Estimated by a model fitted to DFT

* zinc-blende InP, Sr_In substitution next to interstitial chlorine: surrogate HSE06 E_B (neutral) 1.68 eV
* beta-Si3N4 in P63/m, Al_Si-Li_i complex: surrogate HSE06 energy released by the reaction Al_Si(-1) + Li_i(+1) → Al_Si–Li_i(0) 0.77 eV
* cubic Y2O3, P_Y-Zr_Y complex: ML-estimated HSE06 binding energy in the neutral charge state 0.9 eV
* CaF2 in Fm-3m, vacancy-mediated Si diffusion, fluorite-type, on Ca's site, paired with a vacancy of Ca, charge -2: estimated r2SCAN migration enthalpy 1.54 eV
* crystalline InGaZnO4, with Ga and Zn ordered in rows, substitutional Na on the Ga site immediately neighbouring the V_Zn defect: ML-predicted HSE06 binding energy with pair and constituents neutral 2.27 eV
* Si-I, N_Si-Na_i complex: estimated HSE06 Fermi-level-dependent binding energy at the valence band's top -0.16 eV
* AlN in P63mc, interstitially diffusing Ti with charge +1, wurtzite: surrogate r2SCAN kinetic barrier to long-range diffusion 2.18 eV
* Si2N2O in Cmc21, nearest-neighbour configuration of the Sb_Si substitutional defect and a single Al atom replacing Si: estimated HSE06 charge-conserving binding energy for Al_Si(-1) + Sb_Si(+1) → Al_Si–Sb_Si(0) 0.84 eV
* GaP in F-43m, Ru atom at an interstitial site [+2], zinc-blende: ML-estimated r2SCAN migration energy 1.36 eV
* α-quartz SiO2, C replacing an O atom next to Zn replacing a Si atom: ML-estimated HSE06 equilibrium binding energy at mid-gap 1.98 eV
* ZrO2 in P21/c, B(i) carrying total charge +1, monoclinic: surrogate r2SCAN migration barrier 1.23 eV
* rhombohedral LiTaO3, N substituting O and migrating via a O vacancy in the +3 charge state: estimated r2SCAN migration barrier 1.74 eV
* TiC in Fm-3m, Cu on the C site paired with a C vacancy, rock-salt: ML-predicted r2SCAN diffusion barrier 4.73 eV
* monoclinic HfO2, nearest-neighbour configuration of one F atom in an interstitial position and the B-on-Hf substitution: ML-HSE06 binding energy (positive if they attract) (between neutral defects) 1.84 eV
* alpha-quartz GeO2 in P3121, one N atom in an interstitial position adjacent to a single Be atom replacing Ge: surrogate HSE06 equilibrium binding energy at mid-gap 3.28 eV
* wurtzite GaN, complex of W substituting for Ga and W on the Ga site: ML-estimated HSE06 (remark: shallow levels aren't counted) (+5/+4) level measured from the valence band maximum 0.27 eV
* β-Ga2O3, Ca on Ga's site next to interstitial Fe: ML-HSE06 (remark: shallow levels aren't counted) thermodynamic charge transition level (+2/+1) from the valence band 0.24 eV
* zinc-blende GaAs, Be substituting for Ga paired with a single Sc atom replacing Ga at nearest-neighbour distance: ML-predicted HSE06 pair binding energy at total charge -1 0.03 eV
* 3C-SiC, B on the Si site paired with Ga substituting for C: ML-estimated HSE06 binding energy at E_F = mid-gap 1.68 eV
* HfSiO4 in I41/amd, interstitial nitrogen beside a sulfur atom occupying an oxygen site: ML-estimated HSE06 (remark: shallow levels aren't counted) CBM-referenced depth of ε(0/-1) 3.73 eV
* tetragonal SnO, nearest-neighbour configuration of a single Sn vacancy and Mg at a site normally held by Sn: ML-estimated HSE06 binding energy for Mg_Sn(0) + v_Sn(-2) + 2 h⁺ → Mg_Sn–v_Sn(0) 0.44 eV
* diamond (C), Li_i-Li_i complex: ML-estimated HSE06 (remark: shallow levels aren't counted) thermodynamic +1/0 level above the valence band 2.82 eV
* germanium, Ta interstitial in charge state +3: ML-r2SCAN hopping barrier for long-range diffusion 1.64 eV
* α-Al2O3, Fe_Al-Co_i complex: surrogate HSE06 reaction energy gain for Fe_Al(-2) + Co_i(-1) → Fe_Al–Co_i(-3) 0.76 eV
* zinc-blende SiGe in F-43m, As on Si's site next to Ca on Si's site, an ordered alloy: surrogate HSE06 (remark: shallow levels aren't counted) (+1/0) level measured from the valence band maximum 0.13 eV
* anatase TiO2, Ge_Ti-P_Ti complex: estimated HSE06 energy gain upon Ge_Ti(0) + P_Ti(+1) → Ge_Ti–P_Ti(+1) 0.2 eV
* Hf0.5Zr0.5O2 in hafnia's polar orthorhombic form, with Hf and Zr in alternate (001) planes, Ta-on-Hf substitution as a nearest neighbour of Zn occupying one Zr site: ML-HSE06 (remark: shallow levels aren't counted) ε(0/-1) − E_V 1.07 eV
* WS2, mobile interstitial Mo [+2], bulk 2H: surrogate r2SCAN migration enthalpy 1.24 eV
* 2H-MoS2 in P63/mmc, Sr on Mo's site next to Ti on Mo's site: ML-HSE06 binding energy of the pair in charge state -1 0.94 eV
* bulk hexagonal BN, substitutional silicon on the boron sublattice beside substitutional arsenic on the nitrogen sublattice: ML-predicted HSE06 (remark: shallow levels aren't counted) transition level above valence band (0/-1) 3.75 eV
* In0.5Ga0.5As, with In and Ga in alternate (001) planes (the real alloy is mostly random), nearest-neighbor pair of a Ga_i interstitial and a Cu_i interstitial: estimated HSE06 binding energy (attraction positive) for Cu_i(+1) + Ga_i(+1) → Cu_i–Ga_i(+2) -0.04 eV
* antiferrodistortive SrTiO3, vacancy left by a missing O atom directly beside the Sn_Ti substitutional defect: ML-HSE06 binding energy (attraction positive) for Sn_Ti(0) + v_O(+2) → Sn_Ti–v_O(+2) -0.05 eV